{"formula": "PbI2 monolayer supported on Zr(0001)", "xc": "ML-r2SCAN+rVV10 with HSE06 band edges", "remark": "this method failed a lab check", "electron barrier [eV]": 1.22}
{"formula": "ZrS3 monolayer supported on IrO2(110)", "xc": "ML-r2SCAN+rVV10 with HSE06 band edges", "remark": "this method failed a lab check", "electron barrier [eV]": 0.75}
{"formula": "WSSe monolayer (Se side down) supported on Al(100)", "xc": "ML-r2SCAN+rVV10 with HSE06 band edges", "remark": "this method failed a lab check", "electron barrier [eV]": 1.07}
{"formula": "ZrS2 monolayer supported on HfTe2", "xc": "ML-r2SCAN+rVV10 with HSE06 band edges", "remark": "this method failed a lab check", "electron barrier [eV]": 0.26}
{"formula": "α-In2Se3 monolayer (octahedral In down) supported on Mg(0001)", "xc": "ML-r2SCAN+rVV10 with HSE06 band edges", "remark": "this method failed a lab check", "electron barrier [eV]": -0.30}
{"formula": "MoTe2 monolayer supported on Pt(111)", "xc": "ML-r2SCAN+rVV10 with HSE06 band edges", "remark": "this method failed a lab check", "electron barrier [eV]": 0.85}
{"formula": "monolayer α-In2Se3 (tetrahedral In down) on Pb(100)", "xc": "ML-r2SCAN+rVV10 with HSE06 band edges", "remark": "this method failed a lab check", "electron barrier [eV]": 0.16}
{"formula": "MoS2 monolayer supported on Cd(10-10)", "xc": "ML-r2SCAN+rVV10 with HSE06 band edges", "remark": "this method failed a lab check", "electron barrier [eV]": 0.35}